Predictions of a model fitted to DFT.

We ran ML-DFT (r2SCAN) on GdTiO4 (space group C2/c) and found that its CBM effective mass is 3.7 m_0. We ran ML-r²SCAN+rVV10 on barium tin telluride (Ba₂SnTe₄) (space group Ama2) and found that its CBM effective mass is 0.40 m_0.